Estimates, from a fitted model

For each compound: ML-estimated elastic constant C44 [gigapascals]; ML-estimated polycrystalline Young's modulus [GPa]; ML-estimated formation enthalpy [eV/atom]; ML-estimated Knoop hardness [gigapascals]
Nb0.12Mo0.88 | 103 322 -0.06 3.62
In3Mn2Rb7S6Te4 | 9.5 26.9 -1.1 1.25
Fe0.8Mg0.2 | 73 147 0.05 3.64
Sr8CoRu2SO16 | 49.7 118 -2.6 6.8
Al0.01Ge0.99 | 56 108 -0.01 6.4
AlFeSe2 (Fm-3m) | 19.0 60 -0.74 2.53
SiYb | 46.3 114 -0.73 4.81
Mg0.17Cu0.83O | 37.0 120 -1.1 5.4
Ca2.99Mg0.01Fe1.96In0.04Si3O12 | 82 218 -3.0 12.9
CGe (P63mc, #186) | 146 362 0.12 23.0
O8SnW2 | 29.4 80 -2.1 5.2
Sb0.1N1.9 | 1.88 8.0 0.50 0.72
CHoN2Pt2 | 31.2 125 -0.63 6.2
Rb2AgBiI6 | 7.5 19.5 -0.9 0.67
Fe0.82V0.18 | 111 211 -0.05 5.1
Co0.06Cd0.94 | 20.6 57 0.02 1.23
Ru0.78Se0.22 | 74 207 -0.03 4.79
Sm0.16Ho1.84Ti2O7 | 97 258 -3.6 11.5
InN9Sn6 | 107 239 -0.01 13.3
Ni3Rh | 122 224 -0.02 1.23
Cu0.1Pt0.9 | 95 205 -0.03 1.54
As4Ge3 | 38.4 73 -0.07 4.64
Ni4Se (I4/m, #87) | 67 148 -0.12 2.89
BrLiO3 | 18.0 48.0 -0.74 2.56
InLiS8Zr3 | 27.0 72 -1.6 3.65
Al0.424Sn0.376Co6.32W0.88 | 123 230 -0.06 5.8
RbPdSe2Cl7 | 8.4 15.3 -0.9 0.92
HI4Yb | 6.8 18.1 -1.1 0.98
C2Cs3F11 | 5.1 12.6 -2.6 0.71
Y0.94Sc0.06B2 | 158 338 -0.79 13.7
CeIn5Ni (P4/mmm, #123) | 39.0 96 -0.40 2.41
BiS | 23.3 45.4 -0.30 1.02